Machine-learning estimates, not calculations

| compound | symmetry | case | functional | remark | result |
|---|---|---|---|---|---|
| monoclinic HfO2 | P21/c | Mn on Hf's site next to Ta on Hf's site | ML-predicted HSE06 | shallow levels aren't counted | ε(-1/-2) − E_V 4.82 eV |
| wurtzite GaN | - | Li_Ga-Ga_i complex | ML-predicted HSE06 | - | neutral-state association energy 7.82 eV |
| ZnTe | F-43m | Ca_Zn-P_Te pair | surrogate HSE06 | - | binding energy, neutral complex from neutral partners 0.25 eV |
| ZnSe | F-43m | Ge_Zn + V_Zn complex in charge state 0, zinc-blende | ML-predicted r2SCAN | - | kinetic barrier to long-range diffusion 1.76 eV |
| alpha-Al2O3 | R-3c | Cd_Al substitution paired with an O atom at an interstitial site | surrogate HSE06 | - | complex binding energy, Cd_Al(-1) + O_i(-2) → Cd_Al–O_i(-3) -0.39 eV |
| ZnO | - | +2 state of Ti_i, wurtzite | surrogate r2SCAN | - | energy barrier for diffusion (excluding formation) 1.1 eV |
| ZnS | F-43m | Pt migration by the interstitial mechanism, zinc-blende, charge +1 | ML-estimated r2SCAN | - | rate-limiting migration barrier 0.48 eV |
| cubic In2O3 | - | Na_i defect in the first coordination shell of substitutional C on the O site | surrogate HSE06 | - | binding energy evaluated at the conduction band's bottom 0.07 eV |
| rhombohedral LaAlO3 | - | substitutional Se on the O site next to substitutional C on the Al site | estimated HSE06 | - | binding energy of the complex formed via C_Al(+1) + Se_O(+2) → C_Al–Se_O(+3) 1.49 eV |
| CuAu-I ordered InGaAs2 | P-4m2 | Re on In's site next to Y on Ga's site, an ordered alloy | estimated HSE06 | shallow levels aren't counted | +2/+1 charge-state transition energy above the VBM 0.14 eV |
| wurtzite AlN | P63mc | one La atom in place of a host Al atom directly beside Si on the Al sublattice | ML-HSE06 | - | binding energy (positive if they attract) (La_Al(0) + Si_Al(+1) → La_Al–Si_Al(+1)) 0.22 eV |
| InGaZnO4 | P2/m | Te_O-V_Ga pair, an ordered alloy | ML-estimated HSE06 | shallow levels aren't counted | transition level below conduction band (-1/-3) 0.15 eV |
| CdTe | - | C(i), q = 0, zinc-blende | ML-r2SCAN | - | energy barrier for diffusion (excluding formation) 0.67 eV |
| hafnon, HfSiO4 | - | complex of iodine in place of one oxygen atom and lanthanum replacing a hafnium atom | ML-estimated HSE06 | shallow levels aren't counted | transition level above valence band (+2/+1) 0.93 eV |
| Ge | Fd-3m | Sb substituting Ge and migrating via a Ge vacancy with charge -2, diamond-cubic | ML-predicted r2SCAN | - | kinetic barrier to long-range diffusion 0.97 eV |
| monoclinic ZrO2 | - | complex of one Ge atom in place of a host Zr atom and the Ga-on-O substitution at nearest-neighbour separation | surrogate HSE06 | shallow levels aren't counted | (+5/+3) level measured from the valence band maximum 1.74 eV |
| β-Ga2O3 | - | 1NN complex of the Si_O substitutional defect with one Si atom in place of a host Ga atom | estimated HSE06 | shallow levels aren't counted | transition level above valence band (+1/0) 3.12 eV |
| rutile SnO2 | - | Be at an interstitial site directly beside N occupying one O site | ML-predicted HSE06 | - | binding energy (positive if they attract) (Fermi level at mid-gap) 0.77 eV |
| ZrSiO4 | - | +2 state of Fe on interstitial sites, zircon-type | ML-estimated HSE06 | - | activation energy for migration 0.62 eV |
| rock-salt MgO | - | complex of a single Cl atom replacing O and one Mn atom in an interstitial position at nearest-neighbour separation | ML-HSE06 | shallow levels aren't counted | energy of the +2/+1 transition above the valence band top 4.13 eV |
| α-quartz SiO2 | P3221 | Li interstitial paired with the Zn_Si substitutional defect at nearest-neighbour distance | estimated HSE06 | - | complex binding energy, Zn_Si(0) + Li_i(+1) → Zn_Si–Li_i(+1) 0.66 eV |
| rhombohedral YOF | - | -3 state of vacancy-assisted Fe on Y sites (with V_Y) | ML-estimated r2SCAN | - | migration enthalpy 2.76 eV |
| bulk 2H-WS2 | - | nearest-neighbour pair of Si at a site normally held by S and one Ta atom in place of a host W atom | ML-HSE06 | shallow levels aren't counted | transition level below conduction band (0/-1) 1.12 eV |
| bulk hexagonal BN | - | substitutional Mg on the B sublattice paired with Zn in place of one B atom | ML-HSE06 | shallow levels aren't counted | E_C − ε(0/-1) 3.44 eV |
| α-SnO | P4/nmm | Si_Sn-W_Sn complex | ML-HSE06 | shallow levels aren't counted | +1/0 level below the conduction band minimum 0.02 eV |
| bulk 2H-MoS2 | - | substitutional P on the S site with a single Zn atom replacing Mo as its nearest neighbour | estimated HSE06 | - | pair binding energy at total charge -2 0.19 eV |
| 4H-SiC | - | complex of arsenic substituting for silicon and calcium replacing a carbon atom | ML-HSE06 | - | fixed-charge binding energy (q = 0) 1.45 eV |
| SrTiO3 | I4/mcm | +1 state of the interstitial N atom, tetragonal | ML-estimated HSE06 | - | migration barrier 1.38 eV |
| zinc-blende GaP | - | N atom occupying a P site next to a Li_i interstitial | surrogate HSE06 | - | association energy for N_P(0) + Li_i(+1) + 2 e⁻ → N_P–Li_i(-1) 0.18 eV |
| silicon | - | nearest-neighbour configuration of substitutional Pt on the Si site and an extra N atom between lattice sites | surrogate HSE06 | shallow levels aren't counted | ε(0/-1) referenced to the valence band edge 0.69 eV |
| La2O3 | P-3m1 | vacancy-assisted Te on O sites (with V_O) in the 0 charge state, hexagonal | surrogate HSE06 | - | migration barrier 2.09 eV |
| TiO2 | - | Be_Ti–V_Ti pair, q = -6, anatase | ML-HSE06 | - | energy barrier for diffusion (excluding formation) 1.93 eV |